The following values are all machine-learning estimates of the named functional's results, rather than calculations or measurements. Some random noise has been added.

Surrogate HSE06 predicts the association energy (energy released on pairing, with all species neutral) for Bi occupying one Ge site immediately neighbouring the N_i defect in germanium to be 0.96 eV.
In the surrogate HSE06 description of the Ru-on-Si substitution next to substitutional W in silicon, the pair binding energy (energy of the isolated neutral defects minus that of the neutral pair) is about 1.3 eV.
Turning to an extra Na atom between lattice sites attached to the vacancy-centred GaV cluster in Ge, the surrogate HSE06 interstitial trapping energy (energy before capture minus energy after, neutral charge states throughout) amounts to about 1.6 eV.
The surrogate HSE06 value of the stepwise interstitial binding energy for one Al atom in an interstitial position attached to a complex of one vacancy and one Sn on adjoining lattice sites in silicon (remark: all defects neutral) is 4.82 eV.
Our surrogate HSE06 estimate of the total binding energy (neutral cluster relative to all its separate neutral parts, positive if bound) for a vacancy with one In and three Te on neighbouring lattice sites in Si (Fd-3m) is 9.9 eV.
The surrogate HSE06 data give the sequential binding energy (energy with which the preformed neutral cluster holds one further neutral interstitial) for the vacancy-dopant cluster N3V in silicon after capturing one H atom in an interstitial position as 3.1 eV.
For reference, the surrogate HSE06 interstitial trapping energy for a vacancy decorated with three S on adjacent substitutional sites in Ge (Fd-3m) with Li at an interstitial site attached (remark: all defects neutral) is about 1.9 eV.
With exchange and correlation described by surrogate HSE06, the defect-pair binding energy (all species neutral, positive for attraction) for one In atom in place of a host Ge atom and H substituting for Ge on neighbouring sites in germanium is about 1.4 eV.
At the surrogate HSE06 level, the pair binding energy (neutral charge states, negative if unbound) for the nearest-neighbour pair of interstitial Fe and substitutional Mg on the Ge site in SiGe, ordered as zinc blende (the real alloy is random) is 1.9 eV.
The table lists the surrogate HSE06 defect-pair binding energy (all species neutral, positive for attraction) for Zr occupying one Si site and an interstitial S atom in adjacent positions in the Si (Fd-3m) lattice as 2.27 eV.
